Estimates for ideal, clean interfaces

formula & functional & remark & work of separation [J/m²] \\
\hline
body-centered cubic V(100) on tetragonal CoGa3(001) & ML-estimated r2SCAN+rVV10 & - & 4.12 \\
hexagonal Pr(0001) on orthorhombic WP2(021) & ML-estimated r2SCAN+rVV10 & - & 3.27 \\
tetragonal BaS3(100) on cubic Rb2SnCl6(110) & ML-estimated r2SCAN+rVV10 & - & 0.25 \\
body-centered cubic Nb(100) on cubic YPt3(100) & ML-estimated r2SCAN+rVV10 & - & 5.18 \\
I4/m Nb5Se4(110) on P-3m1 SrMg2Bi2(10-11) & ML-estimated r2SCAN+rVV10 & this method failed a lab check: work of separation & 0.56 \\
Sr(001)/Ta-terminated TaB2(0001) & ML-estimated r2SCAN+rVV10 & this method has passed no lab check, and failed one on pairs that react & 1.75 \\
cubic TmAu(110) on hexagonal AuSn(10-11) & ML-estimated r2SCAN+rVV10 & - & 2.2 \\
Pb(001)/MgAl2O4(001) & ML-estimated r2SCAN+rVV10 & this method failed a lab check: a work of adhesion's change between two substrates & 0.36 \\